Rough figures, taken from calculations and perturbed at random

Formula; Case; Method; Pair binding energy (Zn_Ga(-1) + Zn_Ga(-1) → Zn_Ga–Zn_Ga(-2)) [eV]
In0.5Ga0.5As, with In and Ga in alternate (001) planes (the real alloy is mostly random); Zn substituting for Ga as a nearest neighbour of a single Zn atom replacing Ga; approximate HSE06; -0.08